A fitted model's guesses for known or invented materials (not simulated directly):

When Zr₄Al₂Cr₆GeBiN₂ (space group P6̄m2, no. 187) is calculated with ML-r²SCAN, the interband ε2 (0.75 eV) is 31.
We ran ML-r²SCAN on La₂ScZn₃Sb₄Pd₂₀ (space group C2, no. 5) and found that its interband ε2 (0.75 eV) is 51.
When Sc₄SbRu₈Pt₃ (space group C222₁, no. 20) is calculated with ML-r²SCAN, the interband ε2 (0.75 eV) is 61.
When ScRu2Ge2 (space group I4/mmm) is calculated with ML-r²SCAN, the interband ε2 (0.75 eV) is 26.
When YNb₆Sn₆ (space group P6/mmm, no. 191) is calculated with ML-r²SCAN, the interband ε2 (0.75 eV) is 52.
When HfPd2Ga2 (space group Pmmn) is calculated with ML-r²SCAN, the interband ε2 (0.75 eV) is 39.
We ran ML-r²SCAN on Y₂PtCuAl₄ (space group Amm2, no. 38) and found that its interband ε2 (0.75 eV) is 25.
We ran ML-r²SCAN on Y₂NiSn (space group Fm3̄m, no. 225) and found that its interband ε2 (0.75 eV) is 39.
When Sc4TeS2 (space group R-3m) is calculated with ML-r²SCAN+rVV10, the interband ε2 (0.75 eV) is 41.
When ScIn₃Si₆Rh₂ (space group P4/n, no. 85) is calculated with ML-r²SCAN, the interband ε2 (0.75 eV) is 31.
When Pd3N4 (space group R-3m) is calculated with ML-r²SCAN+rVV10, the interband ε2 (0.75 eV) is 39.
When ZrH₂Sb₃ (space group Imm2, no. 44) is calculated with ML-r²SCAN+rVV10, the interband ε2 (0.75 eV) is 20.